Estimated by a model fitted to DFT

hexagonal Ta2GaC(0001)/cubic CdTe(100) interface; surrogate r2SCAN+rVV10 (remark: this method failed a lab check: work of separation); work of separation: 2.12 J/m^2